Cd4Te3Se (space group P-43m), interstitial H, in the growth that favours it most | ML-r2SCAN+rVV10 with HSE06 band edges (remark: further charges may be stable) | ΔEf(q = +1) with the Fermi energy at the VBM: 0.90 eV
FeNb2Ru5 (space group Pbam, No. 55) | ML-r²SCAN | T_MFA: 395 K
Mn3CdO7 (space group R-3, No. 148) | ML-r2SCAN+U shifted to the HSE06 gap | direct absorption coefficient at 589 nm: 0.0 per μm
C2/m TaSb2(10-1) on I4/mmm Rb2HgO2(001) | ML-r2SCAN+rVV10 | minimum interfacial distance: 3.58 Å
Sc2Sr2O5 (space group Ima2, No. 46) | ML-r²SCAN | largest phonon band gap: 14 cm-1
Sc2Mn2O7 (space group Fd-3m) | ML-r2SCAN+U | largest local moment: 2.66 Bohr magnetons
La3PtY4 (space group P4/mmm, No. 123) | ML-r²SCAN | cohesive energy with SOC: 4.46 eV/atom
YF3 (space group P21/c, No. 14) | ML-r2SCAN+rVV10 | bulk modulus −V(∂P/∂V): 101 GPa